Approximate values from a learned model (not first-principles results).

ML-r2SCAN+rVV10 predicts that amorphous 75Bi2O3-25Nb2O5 (mol%) (remark: a learned potential made the glass) has a Young's modulus (Y) of 50.2 GPa. ML-r2SCAN+rVV10 gives amorphous B81Si12Nb7 oxide (remark: a learned potential made the glass) a Young's modulus (Y) of 33.6 GPa. ML-r2SCAN+rVV10 gives amorphous 89.5HfO2-6.1Y2O3-4.4La2O3 (mol%) (remark: a learned potential made the glass) a Young's modulus (Y) of 138 GPa. ML-r2SCAN+rVV10 gives amorphous 52.2BaO-36.7ZrO2-11.1Nb2O5 (mol%) (remark: a learned potential made the glass) a Young's modulus (Y) of 60 GPa. ML-r2SCAN+rVV10 predicts that amorphous 29.9La2O3-50.7SiO2-19.4Al2O3 (mol%) (remark: a learned potential made the glass) has a Young's modulus (Y) of 83 GPa. ML-r2SCAN+rVV10 gives amorphous Ge41Sn14Se28Te17 (remark: a learned potential made the glass) a Young's modulus (Y) of 32.9 GPa. ML-r2SCAN+rVV10 gives amorphous B30C60H10 (2.213 g/cm3) (remark: a learned potential made the glass) a Young's modulus (Y) of 254 GPa. ML-r2SCAN+rVV10 gives amorphous La92C8 oxynitride with 45% N (remark: a learned potential made the glass) a Young's modulus (Y) of 67 GPa. ML-r2SCAN+rVV10 predicts that amorphous C76H13Lu11 at 2.051 g/cm³ (remark: a learned potential made the glass) has a Young's modulus (Y) of 170 GPa. ML-r2SCAN+rVV10 gives amorphous Ge52S5Se35Te8 (remark: a learned potential made the glass) a Young's modulus (Y) of 32.6 GPa. ML-r2SCAN+rVV10 gives amorphous In58Sn21Si21 oxide (remark: a learned potential made the glass) a Young's modulus (Y) of 101 GPa. ML-r2SCAN+rVV10 predicts that amorphous 52.7Lu2O3-19.8CaO-15.3ZrO2-12.2SiO2 (mol%) (remark: a learned potential made the glass) has a Young's modulus (Y) of 111 GPa.